At the ML-r2SCAN meta-GGA level, BaNa₁₆Mg₇O₁₆ (No. 121) shows a band gap E_g neglecting spin-orbit coupling (r2SCAN) of 2.74 eV. At the ML-r2SCAN meta-GGA level, K9Rb3Sn3GeO12 (P21/c) shows a band gap E_g neglecting spin-orbit coupling (r2SCAN) of 2.50 eV. At the ML-r2SCAN meta-GGA level, TlBi(CO₃)₂ (No. 4) shows a band gap E_g neglecting spin-orbit coupling (r2SCAN) of 4.05 eV. At the ML-r2SCAN meta-GGA level, Th2MgN2Se2 (C2/m) shows a band gap E_g neglecting spin-orbit coupling (r2SCAN) of 2.09 eV. At the ML-r2SCAN meta-GGA level, La4Mn3Si4O20 (Pm) shows a band gap E_g neglecting spin-orbit coupling (r2SCAN) of 1.87 eV. At the ML-r2SCAN meta-GGA level, ZnCa₂S₃ (No. 5) shows a band gap E_g neglecting spin-orbit coupling (r2SCAN) of 2.95 eV. At the ML-r2SCAN meta-GGA level, SbBSeS3 (P-421m) shows a band gap E_g neglecting spin-orbit coupling (r2SCAN) of 0.87 eV. At the ML-r2SCAN meta-GGA level, Cs₄TlAsCl₁₂ (No. 123) shows a band gap E_g neglecting spin-orbit coupling (r2SCAN) of 0.77 eV.